ML estimates for known or invented materials (not calculations).

[ML-r2SCAN meta-GGA] Pr₃Rh₃Pd(011) (Cmcm, #63): work function = 2.9 eV